Predictions of a model fitted to DFT for real and hypothetical materials (not first-principles results):

formula; symmetry; system; theory; remark; result
film of enargite Cu3AsS4 (010) on rhombohedral BaNiF6 (10-10); -; -; ML-r²SCAN+rVV10 with HSE06 band edges; -; barrier height for holes going from Cu3AsS4 to BaNiF6 3.1 eV
amorphous Al91Zr9 oxide; -; -; ML-r²SCAN with HSE06's shift; "a learned potential made the glass; this method failed a lab check"; estimated Tauc optical gap 5.7 eV
ZnCoSi2O6; C2/c; -; ML-r²SCAN+U; -; estimated VBM–CBM gap 3.5 eV
orthorhombic PrRhGe2; #63; -; ML-r²SCAN; 4f levels left out; estimated VBM–CBM gap 0.0 eV
TaCoSi; Pnma; (210) surface; an ML model of the study of adsorption in HSE06+D4 (starting from r²SCAN's structures); -; energy change on oxygen adsorption using the HSE06 hybrid functional with Grimme's D4 dispersion -1.5 eV
hexagonal VTa4B10; #191; -; ML-r²SCAN; -; K0 307 GPa
rhombohedral ordered Cd0.8Mg0.2O (11-20) surface; #160; from the bulk band edges; ML-HSE06; -; ionization potential 6.4 eV
Sr4S3; Pm-3m; -; ML-r²SCAN; -; K0 43 GPa